Compound & Space group & Method & Remark & Result \\
\hline
Si₂₉.₁Y₃.₁Sr₂.₄O₆₅.₃ glass & - & ML-r2SCAN meta-GGA & a learned potential made the glass & formation energy E_f -3.02 eV atom⁻¹ \\
Rb₂Y₈Se₁₃ & C2/m & ML-r2SCAN+rVV10 & - & modulus of elasticity in shear 18.7 GPa \\